| Formula | Functional | Remark | Electron barrier [eV] |
|---|---|---|---|
| hexagonal WN(10$\bar{1}$0) deposited on cubic SrN$_{2}$O$_{6}$(100) | ML-r2SCAN+rVV10 with HSE06 band edges | this method failed a lab check | 1.35 |
| cubic Mo$_{3}$Si(110) deposited on trigonal SiO$_{2}$(10$\bar{1}$0) | ML-r2SCAN+rVV10 with HSE06 band edges | this method failed a lab check | 3.30 |
| orthorhombic ScGe$_{2}$(010) deposited on trigonal CaMg$_{2}$Bi$_{2}$(0001) | ML-r2SCAN+rVV10 with HSE06 band edges | this method failed a lab check | 0.73 |
| Im-3m W(110) on Pnma Ca3SiO(100) | ML-r2SCAN+rVV10 with HSE06 band edges | this method failed a lab check | 0.66 |
| 3C-Ag(110) deposited on trigonal La$_{2}$O$_{2}$Se(01$\bar{1}$1) | ML-r2SCAN+rVV10 with HSE06 band edges | this method failed a lab check | 1.31 |
| body-centered cubic W(111) deposited on rhombohedral AgScO$_{2}$(01$\bar{1}$2) | ML-r2SCAN+rVV10 with HSE06 band edges | this method failed a lab check | 1.03 |
| body-centered cubic V(100) deposited on rhombohedral Bi$_{2}$Te$_{3}$(0001) | ML-r2SCAN+rVV10 with HSE06 band edges | this method failed a lab check | -0.54 |
| hexagonal Mg(0001) deposited on SiO$_{2}$(101) [I$\bar{4}$2d] | ML-r2SCAN+rVV10 with HSE06 band edges | this method failed a lab check | 2.27 |
| hexagonal Hf(0001) deposited on rhombohedral AgScO$_{2}$(0001) | ML-r2SCAN+rVV10 with HSE06 band edges | this method failed a lab check | 2.38 |
| trigonal Ta$_{2}$C(01$\bar{1}$1) deposited on orthorhombic Sr$_{2}$Nb$_{2}$O$_{7}$(010) | ML-r2SCAN+rVV10 with HSE06 band edges | this method failed a lab check | -0.05 |
| tetragonal Ti$_{5}$Te$_{4}$(100) deposited on trigonal MgI$_{2}$(0001) | ML-r2SCAN+rVV10 with HSE06 band edges | this method failed a lab check | 1.26 |
| tetragonal NbTe$_{4}$(100) deposited on orthorhombic BaZnF$_{4}$(010) | ML-r2SCAN+rVV10 with HSE06 band edges | this method failed a lab check | 3.20 |